{"formula": "Sm3TaO7", "sg": "C2221", "xc": "ML-HSE06", "optical permittivity ε_opt": 4.02}
{"formula": "Al2As4Sr3", "sg": "Pnnm", "xc": "ML-r2SCAN and r2SCAN+rVV10", "optical permittivity ε_opt": 8.2}
{"formula": "Cu2MoO6", "sg": "Fddd", "xc": "ML-r2SCAN", "optical permittivity ε_opt": 8.00}
{"formula": "I7Mn2Rb3", "sg": "I4/mmm", "xc": "ML-HSE06", "optical permittivity ε_opt": 3.57}
{"formula": "Mo4SiSe8", "sg": "F-43m", "xc": "ML-r2SCAN", "r2SCAN high-frequency relative permittivity": 12.3}
{"formula": "Mg3Be2O2As2", "sg": "R-3m", "xc": "ML-HSE06", "optical permittivity ε_opt": 6.50}
{"formula": "As3Cr2Ge3N15S2", "sg": "P2_1", "xc": "ML-r2SCAN", "optical permittivity ε_opt": 5.37}
{"formula": "Rb2LaTbS6", "sg": "C2/m", "xc": "ML-HSE06", "optical permittivity ε_opt": 4.52}